Surrogate-model predictions

crystal & theory & remark & result \\
\hline
film of hexagonal Hf (10-11) on CaCu5-type YCo$_{5}$ (10-10) & estimated r2SCAN+rVV10 & - & work of interfacial separation 5 J/m2 \\
Cmcm YSi(010) on Ibam V6Si5(011) & estimated r2SCAN+rVV10 & - & work of interfacial separation 2.5 J/m2 \\
film of monoclinic Sc$_{2}$Si$_{2}$O$_{7}$ (010) on cubic CsH (110) & estimated r2SCAN+rVV10 & - & work of interfacial separation 1.3 J/m2 \\
film of cubic LaRh$_{2}$ (110) on NaCl-type NaI (110) & estimated r2SCAN+rVV10 & this method failed a lab check: work of separation & work of interfacial separation 0.7 J/m2 \\
film of cubic AcH$_{2}$ (111) on hexagonal Ti$_{2}$AlC (0001) & estimated r2SCAN+rVV10 & - & work of interfacial separation 2.2 J/m2 \\
film of monoclinic HfTe$_{3}$ (001) on C49 ZrSi$_{2}$ (001) & estimated r2SCAN+rVV10 & - & work of interfacial separation 0.8 J/m2 \\
film of rhombohedral RbTmS$_{2}$ (0001) on hexagonal Si$_{3}$N$_{4}$ (0001) & estimated r2SCAN+rVV10 & - & work of interfacial separation 0.7 J/m2 \\
Ni (001) on HfGeO$_{4}$ (112) & estimated r2SCAN+rVV10 & this method failed a lab check: a work of adhesion's change between two substrates & work of separation (WoS) 2.2 J/m2 \\
film of hexagonal SrAs (10-10) on orthorhombic Ag$_{2}$SeO$_{4}$ (011) & estimated r2SCAN+rVV10 & - & work of interfacial separation 1.7 J/m2 \\
film of L12-ordered CuAu$_{3}$ (110) on cubic Si (100) & estimated r2SCAN+rVV10 & this method failed a lab check: work of separation & work of interfacial separation 2.9 J/m2 \\
film of monoclinic Ni$_{3}$Sn$_{4}$ (001) on cubic NbRuSb (100) & estimated r2SCAN+rVV10 & this method failed a lab check: work of separation & work of interfacial separation 2.3 J/m2 \\
film of body-centered cubic W (100) on monoclinic ScNbO$_{4}$ (010) & estimated r2SCAN+rVV10 & this method failed a lab check: work of separation & work of interfacial separation 2.3 J/m2 \\
film of cubic LaMg$_{2}$ (100) on hexagonal Re (10-11) & estimated r2SCAN+rVV10 & - & work of interfacial separation 3.1 J/m2 \\
film of hexagonal Cr$_{2}$AlC (10-10) on hexagonal WS$_{2}$ (0001) & estimated r2SCAN+rVV10 & this method failed a lab check: work of separation & work of interfacial separation 0.5 J/m2 \\
P63/mmc YSF(10-10) on P4mm PbTiO3(100) & estimated r2SCAN+rVV10 & - & work of interfacial separation 0.6 J/m2 \\
film of NaCl-type ThP (100) on tetragonal WSi$_{2}$ (001) & estimated r2SCAN+rVV10 & - & work of interfacial separation 2 J/m2 \\